Machine-learning estimates, not calculations

formula & functional & remark & work of separation [J/m²] \\
\hline
orthorhombic PtGe(001) grown on cubic HgF2(100) & estimated r²SCAN+rVV10 & this method failed a lab check: work of separation & 1.77 \\